Approximate values from a learned model for possibly hypothetical materials.

We ran ML-r²SCAN+D4 on the (010) surface plane of potassium hexachlorotellurate (K$_2$TeCl$_6$) (Pmn2$_1$) and found that its ionisation energy is 6.89 eV. When Ba$_2$Cu$_2$C$_3$ (P4/mnc) is calculated with ML-r²SCAN, quasi-harmonic to first order, the mean linear thermal expansion coefficient at 300 K from r2SCAN is 12.1 ×10⁻⁶ K⁻¹. When α-In$_2$Se$_3$ monolayer (tetrahedral In down) supported on Rh(111) is calculated with ML-r²SCAN+rVV10, the W$_{ad}$ (unrelaxed) is 1.24 J/m2. When a H vacancy in P$_{28}$H$_{16}$Ti$_2$FeN$_{12}$ (P$\bar{1}$) is calculated with ML-r²SCAN+rVV10 with HSE06 band edges (remark: further charges may be stable), the (0/-) level relative to the valence band maximum is 1.30 eV. We ran ML-r²SCAN on the KLa$_2$AlTa$_2$O$_{10}$(110) surface (C2/c) (from the bulk band edges) and found that its ionisation energy is 5.97 eV. When Al$_3$Zn$_6$Ag$_3$Se$_8$S$_4$ (I$\bar{4}$2m) is calculated with ML-r²SCAN, the r2SCAN-calculated ε$_{inf}$ is 6.00. We ran ML-HSE06 on P$_2$N$_7$H$_{12}$Br (P$\bar{1}$) and found that its predicted band gap E$_g$ is 5.90 eV. When TiCl3 (C2/c) (at 300 K) is calculated with ML-r²SCAN+U+rVV10, the isotopically pure lattice thermal conductivity is 3.09 W m-1 K-1. We ran ML-r²SCAN with hybrid band edges on a-Ga$_2$O$_3$ on a Ga$_2$AsSb substrate (remark: a learned potential made the glass; this method failed a lab check) and found that its conduction band offset (barrier for electrons) is 0.24 eV. When MgPd8Cu2 (C2/m) is calculated with ML-r²SCAN, the formation energy from the elements is -0.21 eV/atom. When LaIrZnSn$_2$ (P4/nmm) is calculated with ML-r²SCAN, the ħω_p is 4.26 eV. We ran ML-r²SCAN on K$_2$Li$_2$BaF$_7$ (I4/mmm) and found that its predicted band gap E$_g$ is 0.00 eV. When Hf$_3$Zr$_3$Ta$_3$Al$_3$Si$_4$Os$_2$ (P$\bar{6}$2m) is calculated with ML-r²SCAN, the shear modulus is 101 GPa. We ran ML-r²SCAN on the Nb$_3$Te/β-Ga$_2$O$_3$(100) interface and found that its interface energy is -0.72 J/m2. When a neutral Se vacancy in hafnium diselenide (HfSe$_2$) (Pbca) (Se-rich) is calculated with ML-r²SCAN+rVV10, the E$_{form}$ is 3.53 eV. When SrPbHg$_6$Zr$_8$O$_{24}$ (R3) is calculated with ML-r²SCAN, the r2SCAN-calculated ε$_{inf}$ is 5.50.